Rough figures, taken from calculations and perturbed at random

| crystal | system | method | binding energy (positive if they attract) (Y_Zr(-1) + v_O(+2) → Y_Zr–v_O(+1)) [eV] |
|---|---|---|---|
| Hf0.5Zr0.5O2 in hafnia's polar orthorhombic form, with Hf and Zr in alternate (001) planes | Y_Zr-V_O pair | approximate HSE06 | 0.82 |